# Output of a DFT surrogate for known or invented materials (not calculations)

When the (001) surface of NaLiTiS3 (P21/m) is calculated with ML-r²SCAN+rVV10, the ionization energy is 4.6 eV.

When the SnRh$_2$Ba$_2$(100) surface (No. 15) is calculated with ML-r²SCAN+rVV10, the work function Φ is 2.4 eV.

When the TaC(110)/Rh(111) interface is calculated with ML-r²SCAN+rVV10 (remark: this method failed a lab check), the reversible work per unit area to separate the interface into two free surfaces is 5.1 J/m2.

We ran ML-HSE06+SOC on an In$_{0.5}$Ga$_{0.5}$As$_{0.875}$P$_{0.125}$/In$_x$Al$_{1-x}$P (x = 0.625) heterostructure, pseudomorphic on GaAs(001) (remark: this method failed a lab check) and found that its ΔE$_c$ (In$_{0.625}$Al$_{0.375}$P relative to In$_{0.5}$Ga$_{0.5}$As$_{0.875}$P$_{0.125}$) is 0.6 eV.

When a LaAl$_x$Sc$_{1-x}$O$_3$ (x = 0.25)/La$_{0.5}$Y$_{0.5}$Ga$_{0.25}$Sc$_{0.75}$O$_3$ heterostructure, pseudomorphic on KTaO$_3$(001) is calculated with an ML model of a dielectric-dependent hybrid+SOC (remark: this method failed a lab check), the ΔE$_c$ (La$_{0.5}$Y$_{0.5}$Ga$_{0.25}$Sc$_{0.75}$O$_3$ relative to LaAl$_{0.25}$Sc$_{0.75}$O$_3$) is 0.1 eV.

We ran ML-r²SCAN+rVV10 on chromium dissolved at low concentration in bismuth (No. 166) and found that its impurity solution energy relative to its pure element is 1.6 eV.

When SnAgNbZrS$_4$ (No. 155) is calculated with ML-r²SCAN, the plasma frequency is 1.6 eV.

We ran ML-r²SCAN on Lu$_2$DyO$_4$Cl (No. 123) (temperature: 300 K) and found that its isotopically pure κ$_{ph}$ is 7 W/(m·K).

When the (10-12) surface of Y3ScC2S2 (P3m1) is calculated with ML-r²SCAN, the specific surface energy is 1.1 J/m2.

We ran ML-r²SCAN+rVV10 with HSE06 band edges on ZrSiS/1L MoSSe (S side down) (remark: this method failed a lab check) and found that its electron injection barrier is 0.6 eV.

When a Sb-for-As substitution in arsenic trisulfide (No. 2) is calculated with ML-r²SCAN+rVV10 with HSE06 band edges (remark: further charges may be stable), the E(−/0) - E$_{VBM}$ is 2.2 eV.

We ran ML-HSE06+SOC on a GaAs/GaAs$_{1-x}$P$_x$ (x = 0.75) heterostructure, pseudomorphic on GaP(110) (remark: this method failed a lab check) and found that its ΔE$_c$ (GaAs$_{0.25}$P$_{0.75}$ relative to GaAs) is 0.2 eV.

We ran ML-HSE06+SOC on an Al$_{0.375}$Ga$_{0.625}$As$_{0.875}$P$_{0.125}$/Al$_x$Ga$_{1-x}$As (x = 0.4375) heterostructure, pseudomorphic on InP(001) (remark: this method failed a lab check) and found that its ΔE$_v$ (Al$_{0.375}$Ga$_{0.625}$As$_{0.875}$P$_{0.125}$ relative to Al$_{0.4375}$Ga$_{0.5625}$As) is 0.0 eV.

When glassy TaGaON (25.3 at.% Ta, 11.9 at.% Ga, 25.7 at.% O and 37 at.% N) is calculated with ML-r²SCAN+rVV10 (remark: a learned potential made the glass), the density is 8.2 g cm⁻³.

We ran ML-HSE06 on CaB$_5$O$_7$F$_3$ (No. 36) and found that its ε$_∞$ is 2.2.

When the Ti$_8$N(010) surface (No. 58) is calculated with ML-r²SCAN, the specific surface energy is 2.2 J/m2.